| compound | system | theory | valence band maximum below the vacuum level [eV] |
|---|---|---|---|
| chalcopyrite MgSiSb2 | (001) slab, from the bulk band edges | ML-r²SCAN+rVV10 | 5.11 |